Surrogate-model predictions

Formula  Method  Work of separation [J/m²]
P4/mmm FePd(101) on Pm-3m HfIr3(100)  ML-estimated r2SCAN+rVV10  4.31